At the ML-DFT-HSE06 level, tungsten substituting for antimony ($\mathrm{W_{Sb}}$) in ordered In$_{0.75}$Al$_{0.25}$Sb in I$\bar{4}$2m, No. 121 (remark: further charges may be stable) shows an acceptor ionization energy (−/0) of 0.3 eV.